Estimates, from a fitted model

Table. ML-estimated thermal conductivity [W/(m K)].
Ga0.26C0.74N | 7.8
KCd4GaP4 | 1.93
RbNd2P24Ru8 | 5.8